Estimated by a model fitted to DFT

Within ML-predicted r2SCAN+rVV10, Pb(001) on Nb-ended NbB2(0001) (aluminium diboride structure) (remark: this method has passed no lab check, and failed one on pairs that react) is found to have a work of separation of 2.6 J/m2. Within ML-predicted r2SCAN+rVV10, a film of hexagonal Ti₂GaC(0001) on trigonal La₂O₃(011̄1) (remark: this method failed a lab check: work of separation) is found to have a work of separation of 1.8 J/m2. a film of orthorhombic Ta₅B₆(010) on monoclinic BiVO₄(010) was studied in ML-predicted r2SCAN+rVV10 (remark: this method failed a lab check: work of separation), where its work of separation equals 1.7 J/m2. Within ML-predicted r2SCAN+rVV10, a Mo(110)/PtSi(011) stack (remark: this method has passed no lab check, and failed one on pairs that react) is found to have a work of separation of 3.8 J/m2. Within ML-predicted r2SCAN+rVV10, a film of bcc Cs(100) on β-PbF₂(110) (remark: this method failed a lab check: work of separation) is found to have a work of separation of 0.4 J/m2. Within ML-predicted r2SCAN+rVV10, a film of TaN(101̄0) [P6̄2m] on monoclinic TaAs₂(101̄) is found to have a work of separation of 2.3 J/m2. Within ML-predicted r2SCAN+rVV10, a film of tetragonal W₂B(101) on bcc Mo(110) is found to have a work of separation of 5.4 J/m2. Within ML-predicted r2SCAN+rVV10, I41/amd WB(112) on P63/mmc PtSb(10-11) is found to have a work of separation of 2.7 J/m2. Within ML-predicted r2SCAN+rVV10, a film of rock-salt HgPo(100) on MAX-phase Ti₂AlN(0001) is found to have a work of separation of 3.1 J/m2. a film of cubic Co₂MnSi(211) on L12 NbIr₃(100) was studied in ML-predicted r2SCAN+rVV10, where its work of separation equals 5 J/m2. Within ML-predicted r2SCAN+rVV10, a film of perovskite NdScO₃(100) on double perovskite Ca₃WO₆(101̄) is found to have a work of separation of 2.5 J/m2. Within ML-predicted r2SCAN+rVV10, Pm-3m LuPd(100) on P4/mmm MnIr(112) is found to have a work of separation of 3.7 J/m2. Within ML-predicted r2SCAN+rVV10, a film of fcc Al(111) on tetragonal Cu₂ZnGeSe₄(103) (remark: this method failed a lab check: work of separation) is found to have a work of separation of 0.9 J/m2. Pnma Ni2Si(100) on Fd-3m YNi2(110) was studied in ML-predicted r2SCAN+rVV10, where its work of separation equals 4.2 J/m2. a film of cubic CdS(110) on cubic Sc₄C₃(110) was studied in ML-predicted r2SCAN+rVV10, where its work of separation equals 2 J/m2. Within ML-predicted r2SCAN+rVV10, a film of rock-salt ThP(100) on trigonal Ac₂O₃(0001) (remark: this method failed a lab check: work of separation) is found to have a work of separation of 1 J/m2. Within ML-predicted r2SCAN+rVV10, a film of orthorhombic BaPdS₂(110) on hexagonal ZnO(0001)A is found to have a work of separation of 1.2 J/m2. a film of cubic TiIr₃(100) on ilmenite-type CaSnO₃(101̄4) was studied in ML-predicted r2SCAN+rVV10 (remark: this method failed a lab check: work of separation), where its work of separation equals 2.7 J/m2. a film of hexagonal Cr₂AlC(101̄0) on fcc Au(100) was studied in ML-predicted r2SCAN+rVV10, where its work of separation equals 2 J/m2. Within ML-predicted r2SCAN+rVV10, P4/mmm FePt(101) on P-3m1 Pr2O2S(0001) (remark: this method failed a lab check: work of separation) is found to have a work of separation of 1.3 J/m2. Within ML-predicted r2SCAN+rVV10, Pnma Na2S5(110) on F-43m CuI(110) is found to have a work of separation of 0.4 J/m2. Within ML-predicted r2SCAN+rVV10, Fm-3m ZrB12(111) on F-43m YNiSb(100) (remark: this method failed a lab check: work of separation) is found to have a work of separation of 3.1 J/m2. Within ML-predicted r2SCAN+rVV10, a film of monoclinic NbTe₂(101̄) on fcc Cu(100) is found to have a work of separation of 1.2 J/m2. Within ML-predicted r2SCAN+rVV10, Fd-3m Bi2Ir2O7(111) on Pm-3m MgAu(111) is found to have a work of separation of 2.4 J/m2.